At the ML-r2SCAN with HSE06's shift level, amorphous As33Si34Nb33 (remark: a learned potential made the glass; this method failed a lab check) shows an estimated band gap energy by the Tauc method of 2.21 eV.

According to ML-r2SCAN with HSE06's shift, amorphous 70.9HfO2–14.3La2O3–14.9BaO (mol%) (remark: a learned potential made the glass; this method failed a lab check) has an estimated band gap energy by the Tauc method of 5.46 eV.

At the ML-r2SCAN with HSE06's shift level, amorphous 67.5SiO2–20.5Ga2O3–12TiO2 (mol%) (remark: a learned potential made the glass; this method failed a lab check) shows an estimated band gap energy by the Tauc method of 4.59 eV.

At the ML-r2SCAN with HSE06's shift level, amorphous 30.7B2O3–61.4SiO2–7.8WO3 (mol%) (remark: a learned potential made the glass; this method failed a lab check) shows an estimated band gap energy by the Tauc method of 5.73 eV.

At the ML-r2SCAN with HSE06's shift level, amorphous 63Ta2O5–37La2O3 (mol%) (remark: a learned potential made the glass; this method failed a lab check) shows an estimated band gap energy by the Tauc method of 4.96 eV.

At the ML-r2SCAN with HSE06's shift level, amorphous 91.9SiO2–8.1La2O3 (mol%) (remark: a learned potential made the glass; this method failed a lab check) shows an estimated band gap energy by the Tauc method of 6.61 eV.

According to ML-r2SCAN with HSE06's shift, amorphous Ge18Te38Se44 (remark: a learned potential made the glass; this method failed a lab check) has an estimated band gap energy by the Tauc method of 1.01 eV.

At the ML-r2SCAN with HSE06's shift level, amorphous Sb12As29Sn14Te45 (remark: a learned potential made the glass; this method failed a lab check) shows an estimated band gap energy by the Tauc method of 0.43 eV.

At the ML-r2SCAN with HSE06's shift level, amorphous 36.1Ga2O3–46.3SiO2–17.7WO3 (mol%) (remark: a learned potential made the glass; this method failed a lab check) shows an estimated band gap energy by the Tauc method of 4.58 eV.

According to ML-r2SCAN with HSE06's shift, amorphous In15Te70Se15 (remark: a learned potential made the glass; this method failed a lab check) has an estimated band gap energy by the Tauc method of 0.67 eV.

At the ML-r2SCAN with HSE06's shift level, amorphous B64Ca27Ge6P3 oxide (remark: a learned potential made the glass; this method failed a lab check) shows an estimated band gap energy by the Tauc method of 6.40 eV.

According to ML-r2SCAN with HSE06's shift, amorphous 66HfO2–32.5SrO–1.5Sc2O3 (mol%) (remark: a learned potential made the glass; this method failed a lab check) has an estimated band gap energy by the Tauc method of 5.50 eV.